# Learned estimates of DFT results for materials that may not exist

Formula & Space group & Theory & Elastic constant (C13) [GPa] \\
\hline
Hf3Si2TiN6 & C2/m & ML-DFT-r2SCAN & 139 \\
Cd6Be4Si5S20 & I-42m & ML-DFT-r2SCAN & 35 \\
Bi2TiO5 & Cmm2 & ML-DFT-r2SCAN & 29 \\
BaPdCu2 & P-6m2 & ML-r2SCAN+rVV10 & 25 \\